Approximate values: calculated results with some random noise added.

When substitutional S on Si site 3 (5 Ti and 2 Si neighbors) in the film of the amorphous Ti0.50Si0.50/Si contact (sample 3) is treated with approximate r²SCAN (VASP, relaxed), the segregation energy relative to the bulk is -3.00 eV.
Checked the approximate HSE06 + spin-orbit coupling electron barrier from Al0.8125Ga0.1875P into AlP for the Al0.8125Ga0.1875P–AlP heterointerface, pseudomorphic on GaP0.9375Sb0.0625(001) and got -0.16 eV.
We report the approximate HSE06 hybrid DFT binding energy Eb (neutral defects, positive if bound) for a La atom occupying a Hf lattice site next to a Si atom occupying a Hf lattice site (LaHf–SiHf) in hafnium oxide (Pca21, No. 29) as about 0.36 eV.
The entry for the Hg0.625Zn0.375Se0.0625Te0.9375–CdS0.375Te0.625 heterointerface, pseudomorphic on CdS0.375Te0.625(110) records the approximate HSE06 + spin-orbit coupling electron barrier from Hg0.625Zn0.375Se0.0625Te0.9375 into CdS0.375Te0.625 as about 0.00 eV.
Approximate HSE06 hybrid DFT predicts the binding energy Eb (neutral defects, positive if bound) for a Na atom occupying a Mg lattice site next to a Ti atom occupying a Mg lattice site (NaMg–TiMg) in magnesium oxide (Fm-3m, No. 225) to be 4.61 eV.
